Estimated by a model fitted to DFT

Q: What does ML-r²SCAN+rVV10 give for La$_{2}$BiO$_{2}$(101) (I4/mmm) on TaNi$_{2}$(110) (I4/mmm)?
A: The work of separation (WoS) is 2.3 J/m².

Task: estimate the ML-r²SCAN+rVV10 result for P42/mnm IrO2(110) on F-43m YNiBi(110) (remark: this method failed a lab check: work of separation).
Answer: work of separation (WoS) 3.1 J/m²

Task: estimate the ML-r²SCAN+rVV10 result for MoP(10$\bar{1}$0) (P$\bar{6}$m2) on Mo$_{5}$Si$_{3}$(100) (I4/mcm).
Answer: work of separation (WoS) 3.5 J/m²

Q: What does ML-r²SCAN+rVV10 give for LaMg$_{2}$(111) (Fd$\bar{3}$m) on Ti$_{8}$C$_{5}$(0001) (R$\bar{3}$m)?
A: The work of separation (WoS) is 3.3 J/m².

Q: What does ML-r²SCAN+rVV10 give for Rh(001) in contact with CuAl2-type Mo$_{2}$B(101) (remark: this method has passed no lab check, and failed one on pairs that react)?
A: The interfacial cleavage energy is 5.7 J/m².

Task: estimate the ML-r²SCAN+rVV10 result for Fm-3m PbSe(110) on Pa-3 SrN2O6(110).
Answer: work of separation (WoS) 0.2 J/m²

Q: What does ML-r²SCAN+rVV10 give for Pt(001) in contact with Ta-terminated 211 MAX-type Ta$_{2}$AlC(0001) (remark: this method has passed no lab check, and failed one on pairs that react)?
A: The interfacial cleavage energy is 6.7 J/m².

Q: What does ML-r²SCAN+rVV10 give for Ta$_{2}$C(0001) (P$\bar{3}$m1) on ZnPtF$_{6}$(01$\bar{1}$2) (R$\bar{3}$) (remark: this method failed a lab check: work of separation)?
A: The work of separation (WoS) is 4.5 J/m².

Task: estimate the ML-r²SCAN+rVV10 result for ScSb(100) (Fm$\bar{3}$m) on HgCdO$_{2}$(11$\bar{1}$) (C2/m) (remark: this method failed a lab check: work of separation).
Answer: work of separation (WoS) 1.7 J/m²

Q: What does ML-r²SCAN+rVV10 give for W(110) on MgF2(100) (rutile structure) (remark: this method failed a lab check: a work of adhesion's change between two substrates)?
A: The interfacial cleavage energy is 0.6 J/m².

Task: estimate the ML-r²SCAN+rVV10 result for CuAl$_{2}$(101) (I4/mcm) on Be(10$\bar{1}$0) (P6$_{3}$/mmc).
Answer: work of separation (WoS) 2.6 J/m²

Task: estimate the ML-r²SCAN+rVV10 result for Pm-3m YPd3(111) on P-6m2 WN(10-10).
Answer: work of separation (WoS) 2 J/m²